| Compound | Space group | System | Functional | Remark | Result |
|---|---|---|---|---|---|
| K2Mg3S4 | P2/c | - | ML-r2SCAN+rVV10 | - | estimated bandgap 3.67 eV |
| LaAsO4 | I41/amd | - | ML-r2SCAN meta-GGA | - | optical permittivity ε_opt 3.34 |
| GaMgPt₅ | #2 | V_Ga⁰, under gallium-rich conditions | ML-r2SCAN meta-GGA | - | defect formation enthalpy ΔH_f 2.73 eV |
| TaGaC | I4/mmm | - | ML-r2SCAN meta-GGA | - | heat of formation -0.30 eV atom⁻¹ |
| Co alloyed with Mo (T = 500 K) | - | - | ML-r2SCAN meta-GGA | - | grain boundary segregation free energy -0.28 eV |
| S₃Tl₂ | #15 | - | ML-r2SCAN and r2SCAN+rVV10 | - | optical permittivity ε_opt 9.3 |
| a-B₀.₆Nb₀.₄O₁.₉/GaN interface | - | - | ML-r2SCAN with hybrid band edges | a learned potential made the glass; this method failed a lab check | conduction-edge offset (barrier for electrons) 1.36 eV |
| In₃MoO₁₅Ti₂V₄ | #2 | - | ML-r2SCAN+U | - | conduction-band effective mass 5.6 m0 |
| La₂Mg₁₇ | #194 | V_La⁰, under lanthanum-rich conditions | ML-GGA-PBEsol | - | defect formation enthalpy ΔH_f 2.79 eV |
| Fe₂Hf | #227 | single Fe ↔ Hf site swap, charge: 0 | ML-r2SCAN meta-GGA | - | close anti-site pair energy 2.07 eV |
| CdCr₄MnS₈ | #216 | V_Mn, at the defect's most favorable μ limit | ML-r2SCAN with HSE06 band edges | further charges may be stable | formation energy (E_F = E_g/2) 1.11 eV |
| FeHf₂Si₃ | #194 | (101̄0) facet | ML-r2SCAN meta-GGA | - | electron work function 4.13 eV |
| F₆MgSn | #149 | - | ML-r2SCAN meta-GGA | - | heat of formation -3.16 eV atom⁻¹ |
| SrAgP(0001) [P6₃/mmc]/SiO₂(101̄1) [P3₂21] heterojunction, coincidence cell 2 | - | - | ML-r2SCAN+rVV10 with HSE06 band edges | - | E_v(film) - E_v(substrate) 5.45 eV |
| InSe₃YZn | #62 | - | ML-r2SCAN+rVV10 | - | bulk modulus B_0 37.2 GPa |
| CdSO3 | Pnma | - | ML-r2SCAN meta-GGA | - | conduction-band effective mass 0.92 m0 |
| C₁₁H₁₁N₃O | #4 | - | ML-GW (G0W0 from r2SCAN) | - | estimated bandgap 5.24 eV |
| Mg₃Si | #86 | (110) facet | ML-r2SCAN meta-GGA | - | electron work function 3.41 eV |
| BaLi₂Te₄Ti | #63 | - | ML-r2SCAN+rVV10 | - | hole effective mass 0.64 m0 |
| Cs₂Rb₂Te₃ | #10 | - | ML-r2SCAN+rVV10 | - | heat of formation -1.11 eV atom⁻¹ |
| Pt₂Si/AlGaN₂(0001) metal-semiconductor junction | - | - | ML-r2SCAN with HSE06 band edges | this method failed a lab check | Schottky barrier to the conduction band 1.88 eV |
| Rh₂SiY₂ | #71 | - | ML-r2SCAN meta-GGA | - | intrinsic resistivity at 300 K 42.7 micro-ohm cm |
| Co₂Ge₃Ni₄ | #62 | single Ge ↔ Co site swap, charge: 0 | ML-r2SCAN meta-GGA | - | close anti-site pair energy 1.38 eV |
| MgCdS2 | R3m | Cd and Mg on each other's sites, charge: 0 | ML-r2SCAN meta-GGA | - | close anti-site pair energy -0.07 eV |